Al$_{3}$La/a-ZrO$_{2}$ stack, with 4.5 interfacial O atoms per nm² by ML-DFT (r2SCAN) (remark: a learned potential made the glass) → work of adhesion W$_{ad}$ for rigid separation 3.02 J/m^2
triclinic C$_{16}$H$_{12}$Ag$_{2}$N$_{8}$ [P-1], C and N on each other's sites, charge: 0 by ML-r²SCAN+rVV10 → energy required to interchange two atoms on nearby lattice sites 1.04 eV
orthorhombic LaYRh$_{2}$ [Amm2], neutral Rh vacancy, Rh-rich by ML-DFT (r2SCAN) → E$_{form}$ 1.07 eV
chalcopyrite GaSb$_{0.5}$As$_{0.5}$, substitutional Mg on the Ga site by ML-DD-RSH-CAM (remark: further charges may be stable) → acceptor level (0/-1) above E$_{v}$ 0.00 eV
tetragonal Hg$_{6}$Tl [P4/mmm] by ML-DFT (r2SCAN) → plasma energy ħω_p (r2SCAN) 6.18 eV
Pt(111)/single-layer PdSe$_{2}$ by ML-r²SCAN+rVV10 with HSE06 band edges (remark: this method failed a lab check) → E$_{c}$ − E$_{F}$ at the interface 1.05 eV
monoclinic Cs$_{7}$VSn$_{4}$Br$_{10}$Cl$_{14}$ [Cc] by ML-HSEsol → ε$_{inf}$ 3.13
amorphous Si60Nb40 oxide by ML-r²SCAN with HSE06's shift (remark: a learned potential made the glass; this method failed a lab check) → predicted E$_{g}$ (Tauc) 4.69 eV
monoclinic Cu$_{2}$Al$_{2}$SeS$_{3}$ [C2], substitutional Ni on the Cu site by ML-r²SCAN with HSE06 band edges (remark: further charges may be stable) → acceptor level (0/-1) above E$_{v}$ 2.30 eV
Si$_{0.49}$Ti$_{0.32}$Zr$_{0.19}$O$_{2}$ glass by ML-DFT (r2SCAN) (remark: a learned potential made the glass) → static relative permittivity 10.1
bilayer Ta2Te3 by ML-r²SCAN+rVV10 (remark: this method failed a lab check) → work of separation 0.352 J/m^2
amorphous Co60Te19Bi18Ba3 oxide by ML-DFT (r2SCAN) (remark: a learned potential made the glass) → static relative permittivity 16.6